# Surrogate-model predictions for materials that may not exist (not first-principles results)

We ran ML-DFT (r2SCAN) on tetragonal Sn₂Au₉Y (P4/mmm) and found that its atomization energy per atom is 3.67 eV per atom.

We ran ML-r2SCAN+rVV10 on Sc2AtBrO2 (P-1) and found that its energy spacing of the two uppermost valence bands is 0.217 eV.

We ran ML-DFT (r2SCAN) on hexagonal InZrTaC (P6̄m2) and found that its vt is 3.20 km s⁻¹.

We ran ML-DFT (r2SCAN) on orthorhombic AgRh₂V (Amm2) and found that its average imaginary part of the interband relative permittivity (800–2500 nm) is 53.3.

We ran ML-r2SCAN+rVV10 on rhombohedral Er₂Cs₃Cl₉ (R3c) and found that its stiffness matrix element C11 is 31 GPa.

We ran ML-DFT (r2SCAN) on hexagonal CaLi₂ (P6₃/mmc) and found that its figure of merit ρ0λ is 13.3 ×10⁻¹⁶ Ω m².

We ran ML-DFT (r2SCAN) on Mg2Ir5Cu (P4mm) and found that its imaginary relative permittivity (2nk) at 633 nm is 35.0.

When triclinic Pt₂Bi₃Hg₇Na (P1̄) is calculated with ML-DFT (r2SCAN), the stiffness matrix element C44 is 11.0 GPa.

We ran ML-r2SCAN+rVV10 on Mn2NiTe4 (Fd-3m) and found that its ρ_calc is 6.64 g/cm3.

When monoclinic AlZn₂Ru (P2₁/m) is calculated with ML-DFT (r2SCAN), the hyperbolic window width is 0.000 eV.

When Si3S4 (I-4) is calculated with ML-r2SCAN+rVV10 and r2SCAN, the wavenumber of the most intense infrared band is 483 cm-1.

We ran ML-DFT (r2SCAN) on the (001) surface of HoCoO3 (Pnma) and found that its directionally averaged tensile surface stress is 2.00 N/m.